Estimated by a model fitted to DFT

Compound & Functional & Remark & Interfacial work of separation [J/m2] \\
\hline
P6$_{3}$/mmc Mg(0001)/P6/mmm YCu$_{5}$(10$\bar{1}$0) junction & surrogate r²SCAN+rVV10 & - & 1.97 \\
TiSi(210)/Tl(0001) interface & surrogate r²SCAN+rVV10 & this method has passed no lab check, and failed one on pairs that react & 1.18 \\
TiAl(101) on B-ended Mo2B(001) (CuAl2 structure) & surrogate r²SCAN+rVV10 & this method has passed no lab check, and failed one on pairs that react & 4.34 \\
Fm-3m LaMg3(110) on Fd-3m La2Zr2O7(110) & surrogate r²SCAN+rVV10 & this method failed a lab check: work of separation & 0.88 \\
P3$_{1}$21 Te(10$\bar{1}$0)/R$\bar{3}$m Ca$_{2}$PI(10$\bar{1}$4) junction & surrogate r²SCAN+rVV10 & - & 0.62 \\
Fm$\bar{3}$m PrH$_{2}$(110)/Fm$\bar{3}$m Fe$_{3}$Si(100) junction & surrogate r²SCAN+rVV10 & - & 2.5 \\
Pmmn Cu3Al(021) on C2/c Cu6Sn5(110) & surrogate r²SCAN+rVV10 & - & 2.51 \\
B-terminated TaB$_{2}$(0001)/La(111) interface & surrogate r²SCAN+rVV10 & this method has passed no lab check, and failed one on pairs that react & 3.77 \\
N-terminated Ti$_{3}$AlN(001)/CoAl(110) interface & surrogate r²SCAN+rVV10 & this method has passed no lab check, and failed one on pairs that react & 3.16 \\
Pm$\bar{3}$m FeNi$_{3}$(100)/Fd$\bar{3}$m TiW(100) [bcc (100)] junction & surrogate r²SCAN+rVV10 & - & 4.79 \\
Pm$\bar{3}$m LaSn$_{3}$(110)/F$\bar{4}$3m InSb(110) junction & surrogate r²SCAN+rVV10 & this method failed a lab check: work of separation & 1.23 \\
P$\bar{6}$m2 TaN(11$\bar{2}$0)/Cmc2$_{1}$ Si$_{2}$N$_{2}$O(010) junction & surrogate r²SCAN+rVV10 & this method failed a lab check: work of separation & 4.06 \\